# Surrogate-model predictions for possibly hypothetical materials (not first-principles results)

ML-r2SCAN gives MgSc(CN2)N [R3m] an electronic permittivity of 4.84.
ML-HSE06 predicts that NdMnO3 [Pnma] has an electronic permittivity of 5.20.
ML-HSE06 predicts that KAgF2 [P6_3/mmc] has an electronic permittivity of 2.35.
ML-HSE06, on the structure from r2SCAN gives Ca3Cd(O2)4 [P2] an electronic permittivity of 3.12.
ML-r2SCAN predicts that Ca3ZnO4 [I-43m] has an electronic permittivity by r2SCAN of 3.84.
ML-r2SCAN predicts that ordered CdSe0.75Te0.25 [Pmm2] has an electronic permittivity by r2SCAN of 6.89.
ML-HSE06, on the structure from r2SCAN predicts that Ag2RuCS2F6 [P-1] has an electronic permittivity in HSE06 of 3.26.
ML-HSE06 gives Ag2MgGeTe4 [I-4] an electronic permittivity of 8.6.
ML-HSE06 gives KPmSn2O6 [C2/c] an electronic permittivity of 3.13.
ML-r2SCAN+U predicts that SMoO6 [P-1] has an electronic permittivity of 4.29.
ML-r2SCAN+U and HSE06 predicts that Li2Mn3TiO8 [C2/m] has an electronic permittivity of 4.67.
ML-r2SCAN predicts that CrFe15P64 [I2_13] has an electronic permittivity of 19.7.